Zr2Si on AlGaN2(000-1) was studied in ML-r2SCAN with HSE06 band edges (remark: this method failed a lab check), where its electron Schottky barrier equals 1.62 eV.
Ge(111) covered by SnP3 was studied in ML-r2SCAN with HSE06 band edges (remark: this method failed a lab check), where its electron Schottky barrier equals 0.42 eV.
AlAs(001) covered by TiPdGe was studied in ML-r2SCAN with HSE06 band edges (remark: this method failed a lab check), where its electron Schottky barrier equals 0.80 eV.
TiGa3 on Si(110), with segregated Sn was studied in ML-r2SCAN with HSE06 band edges (remark: this method failed a lab check), where its electron Schottky barrier equals 0.42 eV.
H-terminated diamond(111) covered by ScCo was studied in ML-r2SCAN with HSE06 band edges (remark: this method failed a lab check), where its electron Schottky barrier equals 4.16 eV.
Within ML-r2SCAN with HSE06 band edges, Si(110) covered by IrSn2 (remark: this method failed a lab check) is found to have an electron Schottky barrier of 0.67 eV.
Within ML-r2SCAN with HSE06 band edges, InGaP2(001) covered by ZrIr3 (remark: this method failed a lab check) is found to have an electron Schottky barrier of 0.70 eV.
Within ML-r2SCAN with HSE06 band edges, Ge(110) covered by MoSi2 (remark: this method failed a lab check) is found to have an electron Schottky barrier of 0.58 eV.
BeTe(001) covered by Ni3Si was studied in ML-r2SCAN with HSE06 band edges (remark: this method failed a lab check), where its electron Schottky barrier equals 1.98 eV.
Within ML-r2SCAN with HSE06 band edges, ZnTe(110) covered by ScCo (remark: this method failed a lab check) is found to have an electron Schottky barrier of 0.74 eV.
Ge(111) covered by LaSi was studied in ML-r2SCAN with HSE06 band edges (remark: this method failed a lab check), where its electron Schottky barrier equals 0.47 eV.
Within ML-r2SCAN with HSE06 band edges, 6H-SiC(000-1) covered by Au5Sn (remark: this method failed a lab check) is found to have an electron Schottky barrier of 0.98 eV.
Si(110) covered by Ni2In3, with Ag segregation was studied in ML-r2SCAN with HSE06 band edges (remark: this method failed a lab check), where its electron Schottky barrier equals 0.58 eV.
AlGaN2(10-10) covered by HfPd3 was studied in ML-r2SCAN with HSE06 band edges (remark: this method failed a lab check), where its electron Schottky barrier equals 1.83 eV.
Si(001) covered by W5Si3, with Al segregation was studied in ML-r2SCAN with HSE06 band edges (remark: this method failed a lab check), where its electron Schottky barrier equals 0.57 eV.
Within ML-r2SCAN with HSE06 band edges, GaN(000-1) covered by Zr2Si (remark: this method failed a lab check) is found to have an electron Schottky barrier of 0.79 eV.
Zr2Pd on AlGaN2(000-1) was studied in ML-r2SCAN with HSE06 band edges (remark: this method failed a lab check), where its electron Schottky barrier equals 1.30 eV.
Within ML-r2SCAN with HSE06 band edges, Pt2Ge on ZnSe(001) (remark: this method failed a lab check) is found to have an electron Schottky barrier of 1.20 eV.
Within ML-r2SCAN with HSE06 band edges, AlGaN2(0001) covered by PdTe (remark: this method failed a lab check) is found to have an electron Schottky barrier of 1.33 eV.
c-BN(110) covered by Yb3Ge5 was studied in ML-r2SCAN with HSE06 band edges (remark: this method failed a lab check), where its electron Schottky barrier equals 2.03 eV.
Si(110) covered by TiPt8 was studied in ML-r2SCAN with HSE06 band edges (remark: this method failed a lab check), where its electron Schottky barrier equals 0.66 eV.
LaC2 on SiGe(001) was studied in ML-r2SCAN with HSE06 band edges (remark: this method failed a lab check), where its electron Schottky barrier equals 0.44 eV.
Zr5Pb3 on GaN(000-1) was studied in ML-r2SCAN with HSE06 band edges (remark: this method failed a lab check), where its electron Schottky barrier equals 0.60 eV.
Within ML-r2SCAN with HSE06 band edges, SiGe(001) covered by Y2In (remark: this method failed a lab check) is found to have an electron Schottky barrier of 0.28 eV.
F-terminated diamond(111) covered by NbPd3 was studied in ML-r2SCAN with HSE06 band edges (remark: this method failed a lab check), where its electron Schottky barrier equals 0.66 eV.
Within ML-r2SCAN with HSE06 band edges, 4H-SiC(000-1) covered by TiH2 (remark: this method failed a lab check) is found to have an electron Schottky barrier of 0.57 eV.
Within ML-r2SCAN with HSE06 band edges, GaAs(110) covered by IrSi (remark: this method failed a lab check) is found to have an electron Schottky barrier of 0.68 eV.
GaN(000-1) covered by VIr was studied in ML-r2SCAN with HSE06 band edges (remark: this method failed a lab check), where its electron Schottky barrier equals 0.53 eV.
InAlAs2(001) covered by Ag3Sn was studied in ML-r2SCAN with HSE06 band edges (remark: this method failed a lab check), where its electron Schottky barrier equals 0.69 eV.
LaGe on ZnO(0001) was studied in ML-r2SCAN with HSE06 band edges (remark: this method failed a lab check), where its electron Schottky barrier equals -0.62 eV.
Within ML-r2SCAN with HSE06 band edges, Ge(001) covered by Ir2P (remark: this method failed a lab check) is found to have an electron Schottky barrier of 0.56 eV.
Within ML-r2SCAN with HSE06 band edges, 6H-SiC(0001) covered by BaSi6 (remark: this method failed a lab check) is found to have an electron Schottky barrier of 0.64 eV.